These calculated values have been blurred a little, so none is exact.

Property: trap level Et − Ev (2+/0); system: the Ge_Al-Zr_Al complex in aluminium nitride; approximate HSE06 value: about 4.27 eV.
For Si on Ga's site next to a vacancy of In in InGaZnO4 (P2/m, an ordered alloy) (remark: Si_Ga–v_In can rearrange into a lower defect), we find the approximate PBE0 Eb (energy released on pairing) for Si_Ga[+] + v_In[2-] → (Si_Ga-v_In)[-] to be 0.82 eV.
For the energy of segregation from the germanium interior to the interface for Bi incorporated on Ge or Si sites at the boundary between the Ge layer and the underlying Si(110) (1.59 × 10¹⁴ atoms per square centimeter), the approximate r2SCAN value is about 0.02 eV.
Q: What is the approximate r2SCAN highest saddle-point energy for solute jumps for Sn migration by the vacancy mechanism in Ag (Fm-3m, fcc, on Ag's site, paired with a vacancy of Ag)? A: about 0.21 eV.
The approximate PBE0 value of the trap level Et − Ev (+/0) for the Lu_Hf defect in polar orthorhombic hafnium(IV) oxide (Pca21) (remark: the host may rearrange around Lu_Hf(+1)) is 1.1 eV.
Going by approximate r2SCAN, the relative energy when substituting for Si in the 5th Si atomic layer (main interface site = 0) for Ga in place of Ge or Si at the interface of Si0.5Ge0.5 on Si(110) (1.19×10¹⁴ per cm²) (remark: the alloy is an ordered stand-in) should be about 0.25 eV.
For S substituting for Sb at the InAs/GaSb(001) heterointerface (1.33 × 10¹⁴ atoms per square centimeter), we find the approximate HSE06 interfacial segregation energy relative to bulk GaSb to be about -0.29 eV.
In approximate r2SCAN, the migration energy along at least the [0 1 0] direction associated with vacancy-mediated P diffusion on the Si sublattice in nickel monosilicide (Pnma, orthorhombic) is 1.26 eV.
Approximate r2SCAN predicts the 2D migration barrier in the (0 0 1) plane for interstitial In (In_i) diffusion in beryllium monoxide (P63mc, wurtzite, triply positive) (remark: In r2SCAN a form with the displaced host atom further from the guest, or the host further rearranged, lies up to 0.2 eV below the lowest compact form) to be about 2.22 eV.
In this work, the E_seg (bulk → site) for In for Si in plane 3 (site 2, with 4 Si as neighbours) at a contact of amorphous Ni0.50Si0.50 on Si, sample 3 at the approximate r²SCAN (VASP, relaxed, spin orbit: False) level is about 0.00 eV.
The table lists the approximate HSE06 energy to move the impurity from the Si0.25Ge0.75 interior to the germanium interior for Sn substituting for Ge or Si at the interface of Ge grown on Si0.25Ge0.75(001) (1.59 × 10¹⁴ atoms per square centimeter) (remark: the alloy is an ordered stand-in) as about 0.18 eV.
Note on the In_Hf-Y_Hf complex in baddeleyite-type hafnium(IV) oxide (remark: the host may rearrange around In_Hf–Y_Hf(0)): Eb (energy released on pairing) for neutral pair from neutral constituents with approximate HSE06 is about 1.20 eV.
[approximate HSE06] The interstitial site energy at the interface, referenced to the main interface site for interstitial O at the Si0.75Ge0.25/Si(001) interface (1.69 × 10¹⁴ atoms per square centimeter) (remark: the alloy is an ordered stand-in; a nearly equal site gives another shift) is about 0.03 eV.
When vacancy-mediated O diffusion on the F sublattice in calcium difluoride (Fm-3m, fluorite-type, net charge 0) is treated with approximate HSE06, the E_mig for 3D diffusion is 0.8 eV.
Within approximate r²SCAN (VASP, relaxed, k points: 4), the change in n-type Schottky barrier height for a-Co0.50Si0.50/Si interface model 2 with P_Si in plane 2 (site 1, 4 Si in the first shell) comes to -0.27 eV.
For LaOI on BiOCl, we find the approximate r²SCAN+rVV10 with HSE06 band edges conduction-band offset (LaOI minus BiOCl) to be about 2.17 eV.
